Properties predicted by machine learning for materials that may not exist (not calculations)

Compound & Space group & Method & Result \\
\hline
Cs$_{2}$Sb$_{4}$Sn$_{2}$Sr & #12 & ML-r2SCAN+rVV10 & elastic modulus (E) 27.4 GPa \\
Ca$_{4}$Sc$_{3}$Y$_{2}$ & #12 & ML-r2SCAN meta-GGA & P-wave velocity V$_{P}$ 4.43 km s⁻¹ \\